Ba5La3Te10H4N15O19 (Cm)
functional: ML-r²SCAN
estimated electronic band gap: 2.07 eV

LiGaO2 (lithium gallate) (P-3m1), (0001) surface, from the bulk band edges
functional: ML-HSE
ionization potential: 7.45 eV